Machine-learning estimates, not calculations

* 4H-SiC, nearest-neighbor pair of Zn substituting for Si and substitutional Cl on the C sublattice: ML-predicted HSE06 binding energy (positive if they attract) (Fermi level at the valence band's top) 2.29 eV
* monoclinic HfO2, copper on the hafnium site next to phosphorus on the oxygen site: ML-predicted HSE06 binding energy when E_F lies at the conduction band's bottom 0.23 eV
* diamond cubic Si (space group Fd-3m), interstitial Co next to interstitial Na: ML-predicted HSE06 binding energy for all-neutral constituents 0.23 eV
* wurtzite GaN, Fe in place of one Ga atom next to interstitial Cr: ML-HSE06 pair binding energy (Fe_Ga(-1) + Cr_i(+1) → Fe_Ga–Cr_i(0)) 1.51 eV
* cassiterite (SnO2), Ca_Sn-Ta_Sn pair: estimated HSE06 Fermi-level-dependent binding energy at the valence band's top 0.18 eV
* zinc-blende GaP (space group F-43m), nearest-neighbour configuration of La on the Ga sublattice and the N-on-P substitution: ML-predicted HSE06 binding energy (positive if they attract) (Fermi level at the valence band's top) 0.68 eV
* monoclinic ZrO2, Nb_Zr-Ti_Zr pair: estimated HSE06 association energy for Nb_Zr(+1) + Ti_Zr(+1) → Nb_Zr–Ti_Zr(+2) -0.07 eV
* corundum (Al2O3), C_Al-Li_Al pair: ML-estimated HSE06 complex binding energy for total charge -7 -1.24 eV